Estimated by a model fitted to DFT

A Si dopant on a Hf site complexed with a Re dopant on a Hf site in monoclinic HfO₂ was studied in surrogate HSE (remark: shallow levels aren't counted), where its charge-state transition level (+2/+1) referenced to the VBM equals 2.89 eV.